Within ML-r2SCAN meta-GGA, LaGe on AlN(10-10) is found to have a specific interface energy γ$_i$ of 1.6 J/m2.
P4/mmm MnPd(001) on F-43m ZnS(110) was studied in ML-r2SCAN+rVV10 with HSE06 band edges (remark: this method failed a lab check), where its φ$_{Bn}$ equals 1.3 eV.
Within ML-r2SCAN meta-GGA, orthorhombic NbMn$_2$Co$_3$ (space group No. 65) is found to have a bulk elastic modulus of 182 GPa.
a-Sc$_{23.1}$Zr$_{18.9}$O$_{29}$N$_{29}$ was studied in ML-r2SCAN meta-GGA (remark: a learned potential made the glass), where its DC dielectric constant equals 27.
A Ta self-interstitial in monoclinic ScTaON$_2$ (space group No. 12) was studied in ML-HSE06 hybrid DFT (remark: further charges may be stable), where its (0/+1) charge transition level above the VBM equals 2.5 eV.
rhombohedral RbEuCl$_3$ (space group No. 161) was studied in ML-r2SCAN+rVV10, where its conduction-band effective mass equals 0.5 m0.
Within ML-r2SCAN meta-GGA, amorphous Fe74B14W7Al5 (remark: a learned potential made the glass; the modulus is about 15% above a fully relaxed glass's) is found to have a Young's modulus of 164 GPa.
HfSn on BeTe(001) was studied in ML-r2SCAN with HSE06 band edges (remark: this method failed a lab check), where its φ$_{Bn}$ equals 1.6 eV.
Within ML-r2SCAN+rVV10 with HSE06 band edges, a film of orthorhombic GeSe(001) on orthorhombic Na$_2$PtO$_2$(010), fit 2 is found to have a barrier height for holes going from GeSe to Na$_2$PtO$_2$ of 0.5 eV.
a film of trigonal Te(10-10) on tetragonal CdZnTe$_2$(100) [zincblende (110)] was studied in ML-r2SCAN+rVV10 with HSE06 band edges, where its barrier height for holes going from Te to CdZnTe$_2$ equals 0.4 eV.
Within ML-r2SCAN+U, tetragonal Sc$_2$MoO$_5$ (space group No. 83) is found to have a ΔE$_f$ of -3.1 eV per atom.
HfOs on diamond(001) was studied in ML-r2SCAN meta-GGA, where its specific interface energy γ$_i$ equals 3.7 J/m2.
Within ML-r2SCAN+rVV10 with HSE06 band edges, a film of rhombohedral B(01-12) on α-SeO$_2$(100) is found to have a barrier height for holes going from B to SeO$_2$ of 2.4 eV.
monoclinic Ta$_3$SiNi$_{28}$Mo$_2$Os (space group No. 8) was studied in ML-r2SCAN meta-GGA, where its bare plasma frequency ω$_{pl}$ equals 2.0 eV.
Within ML-r2SCAN meta-GGA, tetragonal BaTi$_2$Ru$_3$PtAl$_2$ (space group No. 129) is found to have a ΔE$_f$ of -0.8 eV per atom.
Within an ML model of a dielectric-dependent hybrid with spin–orbit coupling, the SrHfO$_3$/Pb$_{0.5}$Ba$_{0.5}$SnO$_3$ interface, (001) orientation, at the in-plane lattice constant of BiLuO$_3$ (remark: this method failed a lab check) is found to have a barrier height for holes going from SrHfO$_3$ to Ba$_{0.5}$Pb$_{0.5}$SnO$_3$ of -0.4 eV.